Estimates, from a fitted model

For each compound: ML-estimated forbidden gap [eV]; ML-estimated melting temperature [K]; ML-estimated ε_∞; ML-estimated relative permittivity
triclinic Cd3H2O12Se4 [P-1]: 4.72 828 3.4 8.6
S15Tl4Zr3: 1.72 1110 6.7 22.6
cubic Br3Cs2I3Ti [Fm-3m]: 1.11 786 4.3 9.2
Ba2HIO6: 3.52 1279 3.4 12.2
orthorhombic Sr3Rh1.99Ru0.01O7 [Ccce]: 0.37 1694 7.5 18.6
Fe0.76Mn1.24GeO4: 2.82 1548 3.7 10.6
arsenopyrite-type AsFeTe: 0.27 1258 22 31.6
ordered Cd0.75Mg1.25Te5Bi2: 0.50 968 18 60
AgGdO10Te4: 3.30 1086 4.5 15.8
Rb2SnBr5.4I0.6: 2.23 763 3.4 8.3
GaP0.3Sb0.7: 1.00 1060 13 14.9
CuMgO8S2: 3.26 1064 2.8 6.6
LiLuS2: 3.70 1888 5.1 14.1
Al4MgSe7: 3.47 1363 5.2 9.0
Hg3K2Se4: 1.86 942 6.2 14.8
monoclinic MgTi2P2O9.85S0.15 [P2_1/c]: 3.09 1411 3.4 9.9
Al0.1Cd0.86Sb0.14Te0.9: 1.31 1102 8.0 12.0
LiBa1.3Sr0.7AlS4: 3.86 1681 4.6 11.4
GaRbS3: 2.81 871 4.0 7.8
K0.7SnPAg0.3S4: 2.45 850 5.7 13.8
K2ZnPtCl6: 2.44 709 3.1 6.7
orthorhombic Cs4P4SiTe12 [Pca2_1]: 1.29 709 6.6 10.4
CdS3Sr2: 3.12 1578 5.1 12.1
Ir3Mn3O16Si2: 1.02 1570 9 15.4
Sr2GeBiO6: 2.41 1687 4.8 22.7
monoclinic Bi2ClInO4 [C2/m]: 2.42 1325 5.4 24.0
Gd2S2Se: 2.64 1917 6.8 16.0
CsPS6: 2.88 673 4.1 6.7
AgMnPS4: 2.55 1010 5.8 10.0
Al6Ge3Rb4S17: 3.61 1112 4.0 7.8
ordered GaSi0.5Ge0.5S3: 2.83 1031 6.0 10.9
Bi3Fe2K8O13Ta: 1.99 1146 3.8 13.0